# Estimates from a network trained on simulations (not calculations)

Formula & Symmetry & Theory & Remark & Highest Γ-point phonon frequency [1/cm] \\
\hline
SrScPt2Zn & I-4m2 & ML-r²SCAN & without LO-TO splitting & 232 \\
Ba2CdO2I2 & No. 12 & ML-r2SCAN+U & without LO-TO splitting & 506 \\